These calculated values have been blurred a little, so none is exact.

The approximate HSE06 charge-state transition level (0/−2) under the CBM for Ga on Al's site next to Ga on Al's site in α-Al2O3 (R-3c) (remark: some electrons of Ga_Al–Ga_Al(-2) may be the host's own) is about 0.52 eV.
The predicted charge-state transition level (0/−1) under the CBM for the (Cl$_{\mathrm{S}}$ + F$_{\mathrm{S}}$) complex in 2H-MoS$_{2}$, using approximate HSE06, is about 0.0 eV.
Within the approximate HSE06 approximation, the charge-state transition level (+2/+1) under the CBM for the (B$_{\mathrm{Mg}}$ + Ti$_{\mathrm{Mg}}$) complex in periclase (MgO) (remark: B_Mg–Ti_Mg can rearrange into a lower defect) takes the value 1.84 eV.
Approximate HSE06 | Be on C's site next to Ge on C's site in C (Fd-3m) (remark: at or just beyond a band edge in HSE06) | donor ionization energy (+1/0) | 5.53 eV
[approximate HSE06] The charge-state transition level (+1/−3) under the CBM for the (F$_{\mathrm{O}}$ + Va$_{\mathrm{Ti}}$) complex in rutile (TiO$_{2}$) (remark: sensitive to the host's soft mode; the host may rearrange around F_O–v_Ti(+1); F_O–v_Ti can rearrange into a lower defect) is about 1.77 eV.
The approximate HSE06 prediction for the charge-state transition level (0/−1) under the CBM of the (Zn$_{\mathrm{Al}}$ + Va$_{\mathrm{Al}}$) complex in corundum (Al$_{2}$O$_{3}$) (remark: Zn_Al–v_Al(0) can rearrange into a lower defect; Zn_Al–v_Al can rearrange into a lower defect) is 6.77 eV.
Density functional theory with approximate HSE06 puts the charge-state transition level (0/−2) under the CBM for the (F$_{\mathrm{O}}$ + Y$_{\mathrm{Ge}}$) complex in alpha-quartz GeO$_{2}$ (P3$_{1}$21, trigonal) at 0.40 eV.
Q: What is the approximate PBE0 charge-state transition level (+4/+2) under the CBM for the (Si$_{\mathrm{Zn}}$ + Si$_{\mathrm{Zn}}$) complex in zincite (ZnO) (remark: Si_Zn–Si_Zn(+4) may not be converged; at or just beyond a band edge in HSE06)? A: 0.59 eV.
